Estimates for ideal, clean interfaces

compound	theory	work of separation [J/m²]
F-43m NiMnSb(111)/P3121 IrGe4(0001) interface	estimated r2SCAN+rVV10	2.9